Neural-network predictions for real and hypothetical materials (not simulated directly):

ML-r2SCAN+rVV10 with HSE06 band edges predicts that a missing sulfur atom in orthorhombic BaSmAgS3 [Cmcm] (at the chemical potential limit most favorable to the defect) (remark: further charges may be stable) has a formation energy with the Fermi level at midgap of 2.52 eV.
ML-r2SCAN with HSE06 band edges predicts that samarium at the zinc position in cubic ordered Mg0.25Zn0.75S [P-43m] (at the chemical potential limit most favorable to the defect) (remark: further charges may be stable) has a formation energy with the Fermi level at midgap of 1.14 eV.